Properties predicted by machine learning for known or invented materials (not simulated directly).

| compound | theory | remark | interfacial work of separation [J m-2] |
|---|---|---|---|
| B-ended ditantalum boride (001) with a nickel (001) overlayer | ML-r²SCAN+rVV10 | this method failed a lab check | 5.20 |
| tantalum disilicide (101̄1) with a platinum (001) overlayer | ML-r²SCAN+rVV10 | this method failed a lab check | 4.90 |